# Output of a DFT surrogate for known or invented materials (not first-principles results)

an ML model of a dielectric-dependent hybrid+SOC run on KNbO3/AgNbO3 on SrTiO3(001) (remark: this method failed a lab check) finished: band offset VBM(first layer) − VBM(second layer) = -0.87 eV
ML-r2SCAN and r2SCAN+rVV10 run on K2Sc3In5Te3S9 in P3 finished: high-frequency dielectric constant ε∞ = 6.16
ML-r2SCAN with HSE06's shift run on a-B0.54Si0.3Zr0.16O1.73 (remark: a learned potential made the glass; this method failed a lab check) finished: estimated Tauc band gap = 6.06 eV
ML-DFT (r2SCAN) run on CdSb2Se2S2(101) in Pnma finished: surface energy = 0.22 J m-2